Compound  Symmetry  System  Theory  Remark  Result
RhHf₂N₂  I4/mmm  -  ML-GGA-PBEsol  -  electron-phonon resistivity at 300 K 15.0 micro-ohm cm
Ta₃Nb₄Zn  P4/mmm  (112)-oriented surface  ML-r2SCAN meta-GGA  -  work function Φ 4.56 eV
La3In4  R3m  -  ML-r2SCAN meta-GGA  -  ωp 1.90 eV
Ca₃Ta₃UN₈  Pmmn  -  ML-r2SCAN meta-GGA  -  B0 187 GPa
LaScO3/BaSnO3 on La0.5Y0.5ScO3(001)  -  -  an ML model of a dielectric-dependent hybrid with spin–orbit coupling  this method failed a lab check  barrier height for electrons going from LaScO₃ to BaSnO₃ -3.31 eV
BeCaZn2Ge2  P-3m1  -  ML-r2SCAN meta-GGA  -  shear elastic modulus 37.9 GPa
Fe₇Co₄₃Pt₈  P6̄m2  -  ML-r2SCAN meta-GGA  -  ωp 4.66 eV
Ba₄Bi₂O₉  P2₁/c  -  ML-HSE06 hybrid DFT  -  ε∞ 4.10
Sr₂TaN₃  C2/c  interstitial nitrogen  ML-DD-RSH-CAM  further charges may be stable  transition level ε(+1/0) measured from the VBM 1.50 eV
hexagonal WN(0001)/cubic InP(100)  -  -  ML-r2SCAN+rVV10 with HSE06 band edges  this method failed a lab check  Schottky barrier to the conduction band 0.54 eV
MoCd8Zn7Si16P32  I-4  temperature: 300  ML-r2SCAN meta-GGA  -  Tr(κL)/3 of the isotopically pure material at 300 K (BTE, r2SCAN functional) 9.4 W/(m·K)
HgSbF₇  Imma  -  ML-r2SCAN meta-GGA  without LO-TO splitting  ω_max(Γ) 681 cm-1
RbHSeO₃  P1̄  -  ML-r2SCAN meta-GGA  -  E_form -1.29 eV per atom
MgCd₂Al₆O₁₂  R3̄m  -  ML-HSE06, on the structure from r2SCAN+U  -  ε∞ 3.17
F-43m GaAs(100) on Fm-3m SrS(100)  -  -  ML-r2SCAN+rVV10  this method failed a lab check  ideal work of separation (W_sep) 0.67 J/m^2
Ti₇AlSi₈Ge₂  P1̄  (101)-oriented surface  ML-r2SCAN meta-GGA  -  surface energy γ 1.73 J/m^2
K₆YMg₃U₂S₁₂  Imma  -  ML-r2SCAN+rVV10  -  Tr(κL)/3 of the isotopically pure material at 300 K (BTE, r2SCAN functional) 1.78 W/(m·K)
ZrTi₆Si₃P₆  Cm  -  ML-r2SCAN meta-GGA  -  electron-phonon resistivity at 300 K 29.6 micro-ohm cm
LiCd₇HSe₈  P6₃/mmc  -  ML-HSEsol  -  static dielectric constant ε0 11.2
Mg2IrPd  Fm-3m  -  ML-r2SCAN meta-GGA  -  ωp 6.33 eV
CaMoO₄  P2/c  neutral oxygen vacancy, O-rich limit  ML-r2SCAN+U  -  energy of formation 4.24 eV
In(101) contact to 1L-GaTe  -  -  ML-r2SCAN+rVV10 with HSE06 band edges  this method failed a lab check  Schottky barrier to the conduction band 0.41 eV
Rb₃V₅O₁₄  P31m  -  ML-r2SCANh  -  static dielectric constant ε0 15.3
W5Si3 on ZnO(0001)  -  -  ML-r2SCAN with HSE06 band edges  this method failed a lab check  Schottky barrier to the conduction band -0.46 eV
NiSb₂/Si(111) contact, with Ba segregation  -  -  ML-r2SCAN with HSE06 band edges  this method failed a lab check  Schottky barrier to the conduction band 0.54 eV
FrRbH₆Pd  C2/m  (201̄)-oriented surface  ML-r2SCAN meta-GGA  -  VBM depth below vacuum 4.99 eV
Au with Nb in solid solution (600 K)  -  -  ML-r2SCAN meta-GGA  -  grain-boundary segregation free energy ΔG_seg -0.20 eV
Mn3P8IrO20  C2  -  ML-r2SCAN+rVV10  -  E_form -2.16 eV per atom
PdAlTe4  C2/m  (001) surface  ML-r2SCAN meta-GGA  -  O adsorption energy (r2SCAN) 1.29 eV
Ca(111)/molybdite-structured MoO₃(100) interface  -  -  ML-r2SCAN+rVV10  this method failed a lab check  separation work 3.81 J/m^2
orthorhombic TiSi(210)/cubic ZrO₂(111) junction  -  -  ML-r2SCAN+rVV10  this method failed a lab check  ideal work of separation (W_sep) 1.26 J/m^2
β-AlGa₀.₅In₀.₅O₃/β-AlGaO₃ heterojunction, pseudomorphic on β-Ga₂O₃(2̄01)  -  -  an ML model of a dielectric-dependent hybrid with spin–orbit coupling  this method failed a lab check  barrier height for holes going from β-AlIn₀.₅Ga₀.₅O₃ to β-AlGaO₃ 0.43 eV